Machine-learning estimates, not calculations

monoclinic zirconia, pair made of a Ga-on-Zr substitution and a Se-on-O substitution / ML-predicted HSE06 (remark: shallow levels aren't counted) / transition level below conduction band (+1/-1) 3.21 eV
cubic boron arsenide, pair made of a Mo-on-B substitution and the N interstitial / ML-estimated HSE06 / binding energy (positive if they attract) (Mo_B(+1) + N_i(0) → Mo_B–N_i(+1)) 1.44 eV
zinc-blende silicon carbide, pair made of an Al-on-Si substitution and an Al-on-Si substitution / surrogate HSE06 / binding energy (positive if they attract) (Fermi level at the valence band's top) 0.17 eV
cubic calcium fluoride [Fm-3m], vacancy-mediated Ge diffusion on the Ca sublattice, fluorite-type, doubly negative / surrogate HSE06 / migration barrier 1.67 eV
corundum (alumina), pair made of a Nb-on-Al substitution and a S-on-O substitution / ML-HSE06 / binding energy (positive if they attract) (between neutral defects) 0.52 eV
2H-MoS2 [P63/mmc], O on S's site next to interstitial O / ML-predicted HSE06 / binding energy (positive if they attract) (between neutral defects) 0.44 eV
diamond cubic silicon [Fd-3m], pair made of a Zn substitutional and the Mn interstitial / ML-predicted HSE06 (remark: shallow levels aren't counted) / transition level above valence band (0/-1) 1.13 eV
wurtzite GaN [P63mc], Mn on Ga's site next to Y on Ga's site / ML-estimated HSE06 / binding energy (positive if they attract) (Mn_Ga(+2) + Y_Ga(0) → Mn_Ga–Y_Ga(+2)) 0.22 eV
zinc-blende indium phosphide [F-43m], pair made of a Ge-on-In substitution and an In vacancy / ML-HSE06 (remark: shallow levels aren't counted) / transition level above valence band (-1/-2) 0.75 eV
hexagonal boron nitride, pair made of an In-on-B substitution and an O-on-N substitution / ML-estimated HSE06 / binding energy (positive if they attract) (between neutral defects) 3.07 eV
rutile titanium dioxide [P42/mnm], pair made of a B-on-Ti substitution and a Mn-on-Ti substitution / ML-predicted HSE06 (remark: shallow levels aren't counted) / transition level above valence band (+1/0) 0.58 eV
β-silicon nitride, pair made of a B-on-Si substitution and a Se-on-N substitution / ML-predicted HSE06 (remark: shallow levels aren't counted) / transition level above valence band (+1/0) 0.17 eV
wurtzite aluminum nitride [P63mc], pair made of a Si-on-N substitution and a Sn-on-Al substitution / ML-estimated HSE06 (remark: shallow levels aren't counted) / transition level above valence band (0/-2) 5 eV
cubic indium oxide, pair made of an As-on-In substitution and a Ge-on-In substitution / surrogate HSE06 (remark: shallow levels aren't counted) / transition level below conduction band (+3/+1) 0.57 eV
cubic yttrium oxide, pair made of a Sn-on-Y substitution and the Ni interstitial / ML-estimated HSE06 / binding energy (positive if they attract) (Sn_Y(-1) + Ni_i(-1) → Sn_Y–Ni_i(-2)) 0.88 eV
ferroelectric orthorhombic hafnium oxide, pair made of a Cu-on-Hf substitution and a F-on-O substitution / ML-estimated HSE06 / binding energy (positive if they attract) (between neutral defects) 5.43 eV